# Neural-network predictions for real and hypothetical materials (not first-principles results)

* LaHTe (P4/nmm): ML-r2SCAN zero-point vibrational energy (ZPVE) 63.5 meV atom⁻¹
* BiLa2O10ScSr3 (C2/c, monoclinic): ML-r2SCAN zero-point vibrational energy (ZPVE) 50.4 meV atom⁻¹
* Be4Cd7Hg4Se16Zn (P21/c, monoclinic): ML-r²SCAN+rVV10 zero-point vibrational energy (ZPVE) 30.3 meV atom⁻¹
* FeMnSe4 (P-1, triclinic): ML-r2SCAN zero-point vibrational energy (ZPVE) 28.3 meV atom⁻¹
* Ba2SrCaTe4 (P2/m): ML-r²SCAN+rVV10 zero-point vibrational energy (ZPVE) 17.6 meV atom⁻¹
* F6MgRh (P-1, triclinic): ML-r2SCAN zero-point vibrational energy (ZPVE) 58.0 meV atom⁻¹
* F6MnNa2 (P-3m1, trigonal): ML-r²SCAN+U zero-point vibrational energy (ZPVE) 53.5 meV atom⁻¹
* Co5MnO8 (P2/c, monoclinic): ML-r2SCAN zero-point vibrational energy (ZPVE) 71.7 meV atom⁻¹
* FeO9V3 (Cc, monoclinic): ML-r²SCAN+U zero-point vibrational energy (ZPVE) 74.1 meV atom⁻¹
* scandium oxyiodide (Pmmn, orthorhombic): ML-r²SCAN+rVV10 zero-point vibrational energy (ZPVE) 47.8 meV atom⁻¹
* SrAg2SiSe4 (I222): ML-r2SCAN zero-point vibrational energy (ZPVE) 26.3 meV atom⁻¹
* Pd2Si2Sr (I4/mmm, tetragonal): ML-r2SCAN zero-point vibrational energy (ZPVE) 32.5 meV atom⁻¹
* Al3Ni2 (P-3m1, trigonal): ML-r2SCAN zero-point vibrational energy (ZPVE) 47.8 meV atom⁻¹
* Cl8Pa2S (C2/m, monoclinic): ML-r²SCAN+rVV10 zero-point vibrational energy (ZPVE) 29.8 meV atom⁻¹
* TaV2Al4 (I4/mmm): ML-r2SCAN zero-point vibrational energy (ZPVE) 48.0 meV atom⁻¹
* EuGaO3 (Pm-3m, cubic): ML-r²SCAN+U zero-point vibrational energy (ZPVE) 58.2 meV atom⁻¹
* double perovskite AlCa2NbO6: ML-r2SCAN zero-point vibrational energy (ZPVE) 69.4 meV atom⁻¹
* La3PO3 (C2/m): ML-r2SCAN zero-point vibrational energy (ZPVE) 42.2 meV atom⁻¹
* antimony trifluoride (Im-3, cubic): ML-r2SCAN zero-point vibrational energy (ZPVE) 42.9 meV atom⁻¹
* Cu3Mg2O5 (Cmmm, orthorhombic): ML-r2SCAN zero-point vibrational energy (ZPVE) 62.0 meV atom⁻¹
* As2InNaRb2 (Ibam, orthorhombic): ML-r²SCAN+rVV10 zero-point vibrational energy (ZPVE) 20.8 meV atom⁻¹
* Ba3CdIrO6 (R-3c, rhombohedral): ML-r2SCAN zero-point vibrational energy (ZPVE) 46.2 meV atom⁻¹
* O20Sr3TiW5 (P3, trigonal): ML-r2SCAN zero-point vibrational energy (ZPVE) 68.5 meV atom⁻¹
* YAl7N8 (Cm): ML-r2SCAN zero-point vibrational energy (ZPVE) 91 meV atom⁻¹